Learned estimates of DFT results for materials that may not exist (not simulated directly)

When V₂Cs₄O₃S₄ (space group Pnma, #62) is calculated with ML-r2SCAN meta-GGA, the electronic dielectric constant is 3.52.